Estimates for ideal, clean interfaces

When a Mo5Si3 (100)/HoTe (100) stack is calculated with ML-predicted r2SCAN+rVV10, the ideal work of separation (W_sep) is 2.22 J m-2.
When a CuS (0001)/LaCrO3 (110) stack is calculated with ML-predicted r2SCAN+rVV10 (remark: this method failed a lab check: work of separation), the ideal work of separation (W_sep) is 1.2 J m-2.
When a MgB2 (10-10)/TiB2 (0001) stack is calculated with ML-predicted r2SCAN+rVV10, the ideal work of separation (W_sep) is 6.38 J m-2.
We ran ML-predicted r2SCAN+rVV10 on a PdTe2 (0001)/MoGe2 (001) stack and found that its ideal work of separation (W_sep) is 1.82 J m-2.